* SrY$_2$BeO$_5$ (space group Pna2$_1$): ML-hybrid DFT (HSE06) formation energy from the elements -3.29 eV per atom
* Re$_4$TcC$_3$ (space group P$\bar{6}$m2): ML-DFT (r2SCAN) formation energy from the elements -0.07 eV per atom
* BaTeO$_3$ (space group P2$_1$/c): ML-r2SCAN+rVV10 formation energy from the elements -2.15 eV per atom
* ordered K$_{0.2}$Rb$_{0.8}$F (space group C2/m): ML-r2SCAN+rVV10 formation energy from the elements -2.93 eV per atom
* Ti$_2$Be$_2$Cr$_{10}$Ga$_3$C$_3$ (space group P6$_3$/mmc): ML-DFT (r2SCAN) formation energy from the elements -0.14 eV per atom
* Sr$_2$MgMo$_4$O$_{10}$(SO$_3$)$_4$ (space group P1): ML-r2SCAN+U formation energy from the elements -2.08 eV per atom
* Ge$_{14}$H$_{17}$FO$_4$ (space group P$\bar{1}$): ML-r2SCAN+rVV10 formation energy from the elements -0.34 eV per atom
* TlGeBi$_3$Se$_6$S (space group P3m1): ML-r2SCAN+rVV10 formation energy from the elements -0.39 eV per atom
* BTe$_2$S$_6$ (space group C2/m): ML-vdW-DF-cx formation energy from the elements -0.03 eV per atom
* Pb$_6$Se$_5$S (space group C2/m): ML-hybrid DFT (HSE06) formation energy from the elements -0.62 eV per atom
* CaYMnTe$_4$ (space group P1): ML-r2SCAN+U formation energy from the elements -1.28 eV per atom
* CsHgInF$_6$ (space group Cc): ML-r2SCANh formation energy from the elements -2.49 eV per atom